Estimates for ideal, clean interfaces

ML-r2SCAN+rVV10 run on Ni₃Se₂(101̄1)/PdSb₂(100) junction finished: interface separation energy = 0.87 J/m2
ML-r2SCAN+rVV10 run on ScAl₃(100)/TiSi₂(010) [Cmcm] junction finished: interface separation energy = 2.95 J/m2